Estimates only: a machine-learned model predicted what each named method would give, and no value below is a calculation or measurement. Some random noise has been added.

The ML-estimated DFT-HSE06 binding energy of the complex (positive means attraction) for neutral defects for the S_N–Y_Si complex in β-Si3N4 is 6.0 eV.
The ML-estimated r²SCAN+rVV10 prediction for the relaxed film-substrate work of separation of Bi(0001) in contact with Ta-terminated TaB2(0001) across an interface containing S at an areal density of 10.5 nm^-2 (remark: this method has passed no lab check, and failed one on pairs that react) is 0.4 J m⁻².
The value we adopt for the ML-estimated DFT-HSE06 binding energy of the complex (neutral pair from neutral constituents, energy cost of separating the pair) of the Te(O)-Au(Si) associate in hafnium(IV) silicate (#141) is 4.4 eV.
If you need the association energy for neutral defects (isolated defects minus complex) for a Cl_Te-Sb_Te pair in CdTe, ML-estimated DFT-HSE06 gives 1.3 eV.
Within the ML-estimated DFT-r2SCAN approximation, the segregation energy for an interface between YZn3 (relaxed from COD 2106397) and Si(110) containing one Ga atom in place of a host Si atom (remark: an idealized interface) takes the value -1.1 eV.
With exchange and correlation described by ML-estimated DFT-r2SCAN, the work of separation for the Pt(111)-on-Ga-terminated Ti2GaC(0001) interface carrying F at a coverage of 2/3 ML (remark: not checked against measurements) is 1.60 J m⁻².
Going by ML-estimated r²SCAN+rVV10, the relaxed film-substrate work of separation for Zr(0001) on TiSi(110) with 0.67 ML of Si between them (remark: this method has passed no lab check, and failed one on pairs that react) should be 3.05 J m⁻².
ML-estimated DFT-HSE06 | the Pd_i–Pd_i pair in beta-silicon nitride | complex binding energy (neutral defects, energy cost of separating the pair) | 1.3 eV
If ML-estimated r²SCAN+rVV10 is used for the Rh(111)/Pt-terminated PtCoO2(0001) interface with O at a coverage of 3/4 ML (remark: this method has passed no lab check, and failed one on pairs that react), the resulting relaxed work of separation is about 3.0 J m⁻².
The binding energy Eb (positive = bound) for neutral pair from neutral constituents that ML-estimated DFT-HSE06 assigns to Sc on Ge's site next to interstitial S in alpha-quartz GeO2 (P3121) is 2.3 eV.
The short answer is that the ML-estimated DFT-HSE06 sequential binding energy (energy with which the preformed neutral cluster holds one further neutral interstitial) for the complex formed when the Na_i defect joins the vacancy-dopant cluster Sn4V in diamond-cubic Ge (Fd-3m) is 0.68 eV.
For the segregation energy (dopant energy at the best interface site minus that inside the semiconductor) for Sn on a host lattice site at the junction of Zr (hcp) and Si(111) (remark: an idealized interface), the ML-estimated DFT-r2SCAN value is -0.66 eV.
The E$_b$ for neutral defects (energy cost of separating the pair) that ML-estimated DFT-HSE06 assigns to $\mathrm{Mn_{Ge}}$–$\mathrm{P_{Ge}}$ in Ge is 1.9 eV.
